Estimates, from a fitted model

Columns: ML-estimated volume per atom [Å³]; ML-estimated shear modulus G [GPa]; ML-estimated heat conductivity [W/(cm K)]; ML-estimated melting point [K]
Pb₇Cu₂La₈: 31.0 23.8 0.016 1390
KSi₂Au₄ (space group #14): 20.2 25.4 0.16 1050
AlRbH₄: 17.65 6.3 0.026 504
TiIOF₄: 16.21 16.3 0.010 636
KH₁₀C₄SO₂: 9.93 7.4 0.014 354
Cs₃Li: 86.1 1.03 0.15 324
Er₁.₉Gd₀.₁Pt: 23.8 27.3 0.032 1767
PbNbLa₃O₈: 15.35 53 0.009 1990
La4Fe(YTe5)2: 30.3 24.3 0.0067 1540
SrCrV₂O₈: 13.59 35.0 0.024 1530
KPd13: 15.83 47.8 0.42 1685
YSi4 (space group C2/m): 18.84 57 0.22 1314
Fe₂Ga₂Lu₂O₉ (space group #55): 11.43 77 0.054 1837
CsLiBeH₅CBr₄: 20.1 6.1 0.0073 566
Zn₆H₅O₈Tb: 10.88 30.4 0.020 1086
BaCu2Ge2: 20.2 37.5 0.31 1271